Mg5Ni3 (P4/mmm)
functional: ML-r²SCAN
ρ_0λ product: 12.2 ×10⁻¹⁶ Ω m²